Calculated results with some random noise added

theta-Al2O3, complex formed by a Si dopant on an Al site and a Si dopant on an Al site; approximate HSE06; (2+/0) defect level above the top of the valence band 5.16 eV